Surrogate-model predictions

## 3C-silicon carbide, V<sub>C</sub>-mediated Zr<sub>C</sub> diffusion, net charge +4
ML-estimated r2SCAN results
migration barrier: 5.72 eV